Rough figures, taken from calculations and perturbed at random.

Next is monolayer PtTe2 on Cr(100) (remark: the sheet didn't stay whole), where approximate r²SCAN+rVV10 puts the work per unit area to rigidly separate the interface at 2.90 J/m².
As for iridium(111)/ML molybdenum ditelluride, the work per unit area to rigidly separate the interface with approximate r²SCAN+rVV10 comes out at about 1.92 J/m².
In the case of a W₃Zr/alumina stack (remark: a learned potential made the glass), the unrelaxed W_ad from approximate r2SCAN is 3.44 J/m².
Our approximate r²SCAN+rVV10 estimate of the work per unit area to rigidly separate the interface for monolayer Bi2Se3 on Mo(100) (remark: the sheet didn't stay whole) is 5.06 J/m².
The unrelaxed W_ad obtained with approximate r2SCAN for a crystalline TaWN₂/hafnium oxide stack (remark: a learned potential made the glass) is 1.99 J/m².
The work per unit area to rigidly separate the interface obtained with approximate r²SCAN+rVV10 for chromium(110)/ML indium monoselenide (remark: the sheet didn't stay whole) is about 4.07 J/m².
Question: For a crystalline W₃MoC₄/alumina stack (remark: a learned potential made the glass), what is the unrelaxed W_ad in approximate r2SCAN? Answer: about 1.4 J/m².
For a system consisting of a crystalline copper/zirconia stack, with 7 O/nm² at the interface (remark: a learned potential made the glass), the approximate r2SCAN unrelaxed W_ad is 2.79 J/m².
The approximate r²SCAN+rVV10 work per unit area to rigidly separate the interface for monolayer MoSi2N4 on NiAl(110) is 1.0 J/m².
